Approximate values from a learned model for materials that may not exist (not calculations).

Formula & Functional & Remark & Interfacial cleavage energy [J/m²] \\
\hline
Ir(111) in contact with Si-terminated Mo3Si(110) & ML-r²SCAN+rVV10 & this method failed a lab check & 4.5 \\
Na(110) in contact with MoO2(010) & ML-r²SCAN+rVV10 & this method failed a lab check & 1.5 \\
CuZn(110) in contact with Pt2Si(100) & ML-r²SCAN+rVV10 & this method failed a lab check & 3.0 \\
Tl(0001) in contact with KMgF3(110) & ML-r²SCAN+rVV10 & this method failed a lab check & 0.3 \\
Bi(0001) in contact with C-terminated W2C(110) & ML-r²SCAN+rVV10 & this method failed a lab check & 1.0 \\
CuPd(110) in contact with Ta-terminated Ta2N(0001) & ML-r²SCAN+rVV10 & this method failed a lab check & 5.0 \\
Ir(001) on V-ended V3Si(001) (A15 structure) & ML-r²SCAN+rVV10 & this method failed a lab check & 5.9 \\
Cd(0001) in contact with SrF2(111) & ML-r²SCAN+rVV10 & this method failed a lab check & 0.4 \\
W(110) on Sr2TiO4(001) (K2NiF4 structure) & ML-r²SCAN+rVV10 & this method failed a lab check & 1.4 \\
Ca(111) in contact with MgWO4(−111) & ML-r²SCAN+rVV10 & this method failed a lab check & 2.1 \\
Zn(0001) on TiSi-ended Ti5Si3(10−11) (Mn5Si3 structure) & ML-r²SCAN+rVV10 & this method failed a lab check & 2.4 \\
Pd(111) on ZrSi(210) (FeB structure) & ML-r²SCAN+rVV10 & this method failed a lab check & 4.3 \\
Ag(111) in contact with BaO(001) & ML-r²SCAN+rVV10 & this method failed a lab check & 0.6 \\
W(110) in contact with Ti-terminated PbTiO3(100) & ML-r²SCAN+rVV10 & this method failed a lab check & 2.3 \\
Rh(111) in contact with polar orthorhombic hafnia-type ZrO2(110) & ML-r²SCAN+rVV10 & this method failed a lab check & 1.8 \\
CuZn(110) on SnO2(100) (rutile structure) & ML-r²SCAN+rVV10 & this method failed a lab check & 1.3 \\